Within ML-r²SCAN, V3Mg2Ho4Rb3Se14 (Fddd, no. 70) (remark: without LO-TO splitting) is found to have a top zone-centre optical mode of 321 cm⁻¹.